Estimates, from a fitted model

For each compound: ML-estimated energy gap [electronvolts]; ML-estimated high-frequency relative permittivity; ML-estimated volume per atom [Å³]; ML-estimated hardness [GPa]; ML-estimated formation enthalpy [eV/atom]
trigonal Sc0.3Cr0.7CuS2 (P3m1, no. 156) | 1.05, 10.3, 16.80, 3.46, -0.93
cubic Ga0.06In0.94Sb (F-43m, no. 216) | 0.22, 15.3, 33.8, 2.70, -0.14
Sr2CuS3 | 1.82, 5.6, 23.1, 2.62, -1.70
LaSbO4 | 3.95, 3.84, 14.29, 5.5, -2.67
MgGa0.7Cu2Si0.3S4 | 2.72, 5.5, 18.97, 3.67, -0.87
Mn0.3TiMg0.7O3 | 2.39, 4.37, 10.83, 7.6, -3.14
VP3.76As0.24 | 0.04, 18.2, 15.76, 7.6, -0.41
DyO2 | 4.98, 3.96, 12.64, 7.7, -3.36
YK0.98Rb0.02O2 | 6.02, 3.27, 15.98, 4.07, -3.09
KGaSnS4 | 2.81, 4.44, 27.1, 1.66, -0.94
SrAsS | 1.43, 6.8, 25.9, 2.92, -1.51
Ca3Cu2Cl2O3.94N0.06 | 1.47, 4.97, 14.55, 3.74, -2.27
Li2SnTeSe6 | 1.48, 8.7, 24.9, 1.29, -0.55
Cs3.8Na0.2HgSe4HO0.5 | 1.72, 4.17, 34.4, 0.85, -0.97
CaGeRuO5 | 1.25, 5.1, 12.00, 8.3, -2.09
Cu2CaO2 | 3.31, 5.4, 13.38, 3.41, -1.63